Machine-learning estimates, not calculations

Task: estimate the ML-r2SCAN+rVV10 result for Fm-3m Co2MnSn(110) on Pm-3m FeRh(110).
Answer: W_sep 4.04 J/m2

Q: What does ML-r2SCAN+rVV10 give for tetragonal Ga2AsP(001) [zincblende (100)] with a cubic ZnS(100) overlayer?
A: The W_sep is 1.19 J/m2.

Task: estimate the ML-r2SCAN+rVV10 result for tetragonal CuAl2(211) with a β-WP2(021) overlayer.
Answer: W_sep 2.01 J/m2

Q: What does ML-r2SCAN+rVV10 give for tetragonal AlGaAs2(100) [zincblende (110)] with a rhombohedral B(11-20) overlayer?
A: The W_sep is 1.82 J/m2.

Task: estimate the ML-r2SCAN+rVV10 result for rutile RuO2(110) with a hexagonal LaCu2(0001) overlayer.
Answer: W_sep 3.92 J/m2

Q: What does ML-r2SCAN+rVV10 give for Rh(111) on TaN(10−10) (tungsten carbide structure) (remark: this method has passed no lab check, and failed one on pairs that react)?
A: The W_sep is 2.84 J/m2.

Q: What does ML-r2SCAN+rVV10 give for Im-3m Cr(100) on P63/mmc Hf(0001)?
A: The W_sep is 3.35 J/m2.

Q: What does ML-r2SCAN+rVV10 give for cubic RbF(100) with a cubic GeTe(100) overlayer?
A: The W_sep is 0.22 J/m2.

Task: estimate the ML-r2SCAN+rVV10 result for monoclinic HfSe3(10-1) with a tetragonal Hf3Ge(100) overlayer (remark: this method failed a lab check: work of separation).
Answer: W_sep 3.29 J/m2

Task: estimate the ML-r2SCAN+rVV10 result for hexagonal MnTe(0001) with a β-Zr2N2S(0001) overlayer.
Answer: W_sep 0.36 J/m2

Task: estimate the ML-r2SCAN+rVV10 result for a Zn(0001)/WSi2(110) stack (remark: this method has passed no lab check, and failed one on pairs that react).
Answer: W_sep 2 J/m2

Q: What does ML-r2SCAN+rVV10 give for L12 ThRh3(111) with a L12 HfIr3(111) overlayer?
A: The W_sep is 4.98 J/m2.